{"formula": "SrLi2SnSe3S", "sg": "Cc", "xc": "ML-r2SCAN and r2SCAN+rVV10", "electronic permittivity": 5.14}
{"formula": "Ti3Cu4In4", "sg": "I-42m", "xc": "ML-DFT (r2SCAN)", "electronic permittivity by r2SCAN": 24.6}
{"formula": "Rb4B9Se9", "sg": "P-1", "xc": "ML-DFT (r2SCAN)", "electronic permittivity by r2SCAN": 3.70}
{"formula": "BaPtTeO6", "sg": "P312", "xc": "ML-DFT (r2SCAN)", "electronic permittivity by r2SCAN": 4.01}
{"formula": "K2O3", "sg": "P2/m", "xc": "ML-DFT (r2SCAN)", "electronic permittivity by r2SCAN": 2.54}
{"formula": "Al2GeS", "sg": "I-42d", "xc": "ML-DFT (r2SCAN)", "electronic permittivity by r2SCAN": 8.9}
{"formula": "NiCoV4O12", "sg": "P1", "xc": "ML-r2SCAN+U and HSE06", "electronic permittivity": 4.26}
{"formula": "Y4OsAu3O13", "sg": "Imm2", "xc": "ML-DFT (r2SCAN)", "electronic permittivity by r2SCAN": 6.25}
{"formula": "Si10H8Cl2MnAs2", "sg": "Pban", "xc": "ML-hybrid DFT (HSE06)", "electronic permittivity": 5.05}
{"formula": "LuTaO4", "sg": "P21/m", "xc": "ML-DFT (r2SCAN)", "electronic permittivity by r2SCAN": 4.44}
{"formula": "Li3ZrCl7", "sg": "P3m1", "xc": "ML-r2SCAN+rVV10 and HSE06", "electronic permittivity": 2.96}
{"formula": "Na3O(OH)", "sg": "Pnma", "xc": "ML-hybrid DFT (HSE06)", "electronic permittivity": 2.36}